MgThI6 (P-31c)
functional: ML-r2SCAN shifted to the HSE06 gap + SOC
absorption threshold for vertical transitions at α = 1 μm⁻¹: 3.36 eV

La4O4Te3 (Amm2)
functional: ML-r2SCAN shifted to the HSE06 gap
absorption threshold for vertical transitions at α = 1 μm⁻¹: 1.49 eV

K4Cu2BiAs (Amm2)
functional: ML-r2SCAN+rVV10 shifted to the HSE06 gap
absorption threshold for vertical transitions at α = 1 μm⁻¹: 2.08 eV

C6H7N2KO6 (P-1)
functional: ML-r2SCAN+rVV10 shifted to the HSE06 gap
absorption threshold for vertical transitions at α = 1 μm⁻¹: 4.73 eV

CaPd3O6 (Cmmm)
functional: ML-r2SCAN+U shifted to the HSE06 gap
absorption threshold for vertical transitions at α = 1 μm⁻¹: 1.20 eV

Mg2SrO3 (P-3m1)
functional: ML-r2SCAN shifted to the HSE06 gap
absorption threshold for vertical transitions at α = 1 μm⁻¹: 5.35 eV

In2AlN3 (C2/c)
functional: ML-r2SCAN shifted to the HSE06 gap
absorption threshold for vertical transitions at α = 1 μm⁻¹: 2.04 eV

Mg2SnAs4 (Pnma)
functional: ML-r2SCAN+rVV10 shifted to the HSE06 gap
absorption threshold for vertical transitions at α = 1 μm⁻¹: 1.42 eV

NaZr2VF11 (P-42m)
functional: ML-r2SCAN+U shifted to the HSE06 gap
absorption threshold for vertical transitions at α = 1 μm⁻¹: 3.07 eV

NaPuS2 (R-3m)
functional: ML-r2SCAN shifted to the HSE06 gap
absorption threshold for vertical transitions at α = 1 μm⁻¹: 2.36 eV

LiAgNpCl6 (P-31c)
functional: ML-r2SCAN+rVV10 shifted to the HSE06 gap
absorption threshold for vertical transitions at α = 1 μm⁻¹: 3.07 eV

K2LiCrF6 (Fm-3m)
functional: ML-r2SCAN+U+rVV10 shifted to the HSE06 gap
absorption threshold for vertical transitions at α = 1 μm⁻¹: 6.76 eV

Sr4SbAsP6N2 (P1)
functional: ML-r2SCAN+rVV10 shifted to the HSE06 gap
absorption threshold for vertical transitions at α = 1 μm⁻¹: 1.36 eV

Sr6La3Ta5In2O26 (P2_1)
functional: ML-r2SCAN shifted to the HSE06 gap + SOC
absorption threshold for vertical transitions at α = 1 μm⁻¹: 5.32 eV

Ni2WS4 (P-42m)
functional: ML-r2SCAN+rVV10 shifted to the HSE06 gap
absorption threshold for vertical transitions at α = 1 μm⁻¹: 1.89 eV

Rb3Tl6ZnCu2O9 (Cm)
functional: ML-r2SCAN+U shifted to the HSE06 gap
absorption threshold for vertical transitions at α = 1 μm⁻¹: 1.69 eV